Formula & Theory & Schottky barrier Φ$_{n}$ [eV] \\
\hline
Os(0001)/spinel-type ZnAl$_{2}$O$_{4}$(001) interface & ML-r2SCAN+rVV10 with HSE06 band edges & 2.87 \\
Pb(111)/SiO$_{2}$(101) (α-cristobalite type) interface & ML-r2SCAN+rVV10 with HSE06 band edges & 3.36 \\
Sb(0001)/M′-fergusonite-type YTaO$_{4}$($\bar{1}$11) interface & ML-r2SCAN+rVV10 with HSE06 band edges & 2.01 \\
CuPd(110)/zinc blende-type BP(110) interface & ML-r2SCAN+rVV10 with HSE06 band edges & 1.36 \\
Sc(0001)/BaO-terminated cubic perovskite-type BaZrO$_{3}$(001) interface & ML-r2SCAN+rVV10 with HSE06 band edges & 0.35 \\
Tl(0001) on GaPO4(01−12) (berlinite structure) & ML-r2SCAN+rVV10 with HSE06 band edges & 2.37 \\
TiAl(101)/orthorhombic perovskite-type NaTaO$_{3}$(010) interface & ML-r2SCAN+rVV10 with HSE06 band edges & 0.02 \\
Bi(0001)/rutile-type MgF$_{2}$(101) interface & ML-r2SCAN+rVV10 with HSE06 band edges & 3.06 \\